Compound  Space group  Case  Method  Remark  Transition level below conduction band (+1/0) [eV]
Al2CS  P-4m2  P on C's site  ML-r2SCAN with HSE06 band edges  further charges may be stable  0.02
Bi2OS2  P4/nmm  point defect H_{i}  ML-r2SCAN+rVV10 with HSE06 band edges  further charges may be stable  0.00
Rb10Si4O13  P-1  point defect N_{O}  ML-HSE06 hybrid DFT  further charges may be stable  4.52
ZnInPTe  R3m  point defect Te_{P}  ML-HSE06 hybrid DFT  further charges may be stable  0.03
barium magnesium tantalate  P-3m1  point defect Zn_{O}  ML-r2SCAN with HSE06 band edges  further charges may be stable  0.99
hafnium titanate  I41/a  point defect H_{i}  ML-r2SCAN with HSE06 band edges  further charges may be stable  1.19
CuCdGaS3 (copper cadmium gallium sulfide)  Cm  point defect C_{S}  ML-r2SCAN with HSE06 band edges  further charges may be stable  1.29
InAl3As4  Cm  Si on Al's site  ML-HSE06 hybrid DFT  further charges may be stable  0.07
SrTeSe2  Pm  I on Se's site  ML-DD-RSH-CAM  further charges may be stable  0.00
MgCdSi2P4  I-4  point defect As_{Si}  ML-r2SCAN with HSE06 band edges  further charges may be stable  0.41
aluminum arsenide  F-43m  point defect As_{i}  ML-HSE06 hybrid DFT  further charges may be stable  1.16
barium zirconate  R-3c  point defect Nb_{Zr}  ML-DD-RSH-CAM  further charges may be stable  1.19